# Learned estimates of DFT results for known or invented materials (not first-principles results)

ML-r2SCAN + spin-orbit coupling run on Lu4TiSn3Sb4O24 (P-1) finished: r2SCAN E_g w/ SOC = 3.13 eV